C14H8Mg2N2O10 [No. 14] by ML-r2SCAN+rVV10 => mean electron effective mass 8 m_e
BiSbSe4 [No. 12] by ML-r2SCAN, over all directions => mean electron effective mass 0.26 m_e